BSc3Se6(130) slab (Cmc21) by ML-r²SCAN => adsorption energy of F by r2SCAN -0.75 eV
Be4K10O9 (P-1) by ML-r²SCAN => estimated band gap 2.97 eV